ML estimates for possibly hypothetical materials:

Calculations on hexagonal In₄MnMgSr₂O₁₀ (P-6m2, no. 187) with ML-r2SCAN meta-GGA yield a magnetic moment per atom of 0.00 μB/atom.
Calculations on trigonal YHfAsWN₆ (P3, no. 143) with ML-r2SCAN meta-GGA yield a Debye temperature from the mean phonon frequency of 765 K.
Calculations on monoclinic Al₃Ir₂Y₂ (C2/m, no. 12) with ML-r2SCAN meta-GGA yield a magnetic moment per atom of 0.00 μB/atom.
With ML-HSE06 hybrid DFT, we obtain for orthorhombic Mn₂Y₂O₅ (Pnnm, no. 58) a net magnetization of 0.00 T.